Approximate values from a learned model.

When ScIn2Au (P2/m) is calculated with ML-r2SCAN meta-GGA, the predicted energy gap is 0.00 eV. When TlSn2Br3F2 (R3) is calculated with ML-rev-vdW-DF2, the predicted energy gap is 2.80 eV.